Estimates, from a fitted model

Columns: ML-estimated fundamental gap [eV]; ML-estimated enthalpy of formation [eV/atom]; ML-estimated volume per atom [Å³ per atom]; ML-estimated bulk modulus [GPa]; ML-estimated thermal conductivity [W/(m K)]
Ba2HgSe3 = 2.0, -1.6, 31.6, 38.9, 0.60
Lu0.45Ho0.55VO4 = 3.7, -3.2, 13.10, 139, 6.5
Ca2NbO6Pr = 3.9, -3.4, 13.62, 136, 1.9
Zn0.95Cd0.05Te = 2.2, -0.59, 28.3, 49.5, 6.4
AgMoNbO6 [Fd-3m] = 2.9, -2.0, 12.94, 93, 1.2
In0.88Fe0.12N = 1.3, -0.10, 14.24, 145, 15
Co0.8Ru0.2Sb3 = 0.18, -0.15, 22.8, 97, 4.0
Eu0.1In2Hg0.9Te4 = 1.0, -0.39, 34.2, 26.6, 0.8